Approximate values from a learned model for possibly hypothetical materials (not simulated directly).

| Crystal | Symmetry | Functional | Gap slope with pressure [meV/GPa] |
|---|---|---|---|
| CdZnS2 | P-4m2 | ML-r2SCAN meta-GGA | 44 |